crystal; method; remark; conduction-edge offset (insulator minus the semiconductor) [eV]
amorphous Si0.6Be0.4O1.6 gate dielectric on Si3Ge; ML-r²SCAN with hybrid band edges; "a learned potential made the glass; this method failed a lab check"; 3.28